Predictions of a model fitted to DFT for possibly hypothetical materials:

| crystal | space group | theory | me* [mₑ] |
|---|---|---|---|
| triclinic NaBaPS₄ | P1̄, triclinic | ML-r2SCAN+rVV10 | 0.98 |
| monoclinic CaW₂O₆ | C2/m, monoclinic | ML-r2SCAN+U | 4.4 |
| orthorhombic Ag₃PTe₄ | Pmn2₁, orthorhombic | ML-r2SCAN+rVV10 | 0.207 |
| monoclinic SrCa₂Sn₃O₉ | C2/c, monoclinic | ML-r2SCAN | 0.36 |